# Output of a DFT surrogate for real and hypothetical materials (not calculations)

Formula & Space group & System & Functional & Remark & Result \\
\hline
rhombohedral Ga2GeAs2(10-17) slab & R3m, no. 160 & - & ML-r2SCAN & - & γ_surf 0.86 J/m^2 \\
NaSrP & P4/nmm & C on P's site, in the growth that favours it most & ML-r2SCAN with HSE06 band edges & further charges may be stable & E_form (EF at midgap) 2.86 eV \\
amorphous zirconium titanium yttrium oxide (Zr0.43Ti0.36Y0.21O1.895) & - & - & ML-r2SCAN with HSE06's shift & a learned potential made the glass; this method failed a lab check & predicted band gap energy by the Tauc method 4.39 eV \\
tetragonal LaIr2Zn2 & P4/mmm, no. 123 & neutral Ir vacancy (V_Ir), Ir-rich & ML-r2SCAN & - & E_f 1.09 eV \\
hexagonal Si5Ag10Hg5Se12S8 & P-6, no. 174 & - & ML-r2SCAN+rVV10 & - & predicted band gap 0.63 eV \\
monoclinic YScS3O12 & C2/c, no. 15 & Zr atom occupying an Y lattice site (Zr_Y) & ML-HSE06 & further charges may be stable & ε(+1/0) − Ev 4.48 eV \\
cubic Y5LiTe8 & F-43m, no. 216 & - & ML-r2SCAN+rVV10 & - & effective mass of electrons 0.57 m_0 \\
rhombohedral Pt3Pb2Se2 & R-3m, no. 166 & - & ML-r2SCAN & - & electron-phonon resistivity at 300 K 62 μΩ·cm \\
orthorhombic ZrRhV & Cmmm, no. 65 & - & ML-r2SCAN & - & predicted band gap 0.00 eV \\
InAs1−xSbx (x = 0.0625)–In0.5625Al0.1875Ga0.25As heterointerface on InP(110) & - & - & ML-HSE06 + SOC & this method failed a lab check & conduction band offset of the second layer with respect to the first layer 0.26 eV \\
Cu2FeGaS4 & I-42m & (102) surface & ML-r2SCAN & - & ionization potential (IP) 5.59 eV \\
trigonal HfW2O2Se4 & P-3m1, no. 164 & W-on-Hf antisite (W_Hf) & ML-DD-RSH-CAM & further charges may be stable & ε(0/-1) − Ev 1.47 eV \\
NaNbxSb1−xO3 (x = 0.5)–SrTiO3 heterointerface on SrTiO3(001) & - & - & an ML model of a dielectric-dependent hybrid + SOC & this method failed a lab check & conduction band offset of the second layer with respect to the first layer -0.52 eV \\
tetragonal NiBaSe2 & P4/mmm, no. 123 & - & ML-r2SCAN+rVV10 & - & free-carrier plasma frequency 1.58 eV \\
triclinic K9Na3Si8As4 & P-1, no. 2 & - & ML-r2SCAN & - & formation energy from the elements -0.34 eV per atom \\
PtTe2 contact to 1L h-BN & - & - & ML-r2SCAN+rVV10 & - & Wad (unrelaxed) 0.25 J/m^2 \\